{"formula": "Fe9 Mn1 W2", "sg": "P4/mmm, No. 123", "xc": "ML-r2SCAN", "plasma energy [eV]": 3.24}
{"formula": "Na3Y3PaSe8", "sg": "R-3m", "case": "(10-17) surface", "xc": "ML-r2SCAN+rVV10", "E_surf [J/m^2]": 0.57}
{"formula": "NbAu₂(101̄0) [P6/mmm] on a BaCu₂S₂(101) [Pnma] substrate", "xc": "ML-r2SCAN+rVV10", "remark": "this method failed a lab check", "ideal work of separation (W_sep) [J/m^2]": 2.56}
{"formula": "amorphous Si₀.₈₉La₀.₀₇Al₀.₀₄O₁.₆₄N₀.₂", "xc": "ML-HSE06", "remark": "a learned potential made the glass", "estimated bandgap with tail states [eV]": 4.96}
{"formula": "Hg1 In1 Tl2", "sg": "Cmmm, No. 65", "case": "neutral vacant Hg site, μ_Hg at the Hg-rich limit", "xc": "ML-r2SCAN", "formation energy E_f [eV]": 0.36}
{"formula": "Au-doped Al at 700 K", "xc": "ML-r2SCAN", "free energy of grain boundary segregation [eV]": -0.44}
{"formula": "Lu2 Mg2 O14 S1 Zr3", "sg": "P1, No. 1", "xc": "ML-r2SCAN, quasi-harmonic to first order", "mean linear thermal expansion coefficient at 300 K from r2SCAN [10⁻⁶/K]": 7.3}
{"formula": "As1 La1 O4", "sg": "P2₁/c, No. 14", "xc": "ML-r2SCAN", "ε(0)": 13.6}
{"formula": "columbite-type ZnV₂O₆", "case": "Al substitutional on Zn, Δμ at the growth limit of lowest defect ΔHf", "xc": "ML-r2SCAN with HSE06 band edges", "remark": "further charges may be stable", "formation energy ΔEf with the Fermi level at the center of the bandgap [eV]": -0.43}
{"formula": "CuCl·H₂O", "sg": "Cmcm, No. 63", "xc": "ML-r2SCAN", "estimated electronic band gap [eV]": 1.95}
{"formula": "Ni₃Sn₄(100) [C2/m] on BiOF(001) [P4/nmm]", "xc": "ML-r2SCAN+rVV10 with HSE06 band edges", "remark": "this method failed a lab check", "n-type Schottky barrier height [eV]": 0.64}
{"formula": "Ba1 Cr3 O15 P2 Tm2", "sg": "Pmc2₁, No. 26", "xc": "ML-r2SCAN+U", "bulk modulus [GPa]": 123}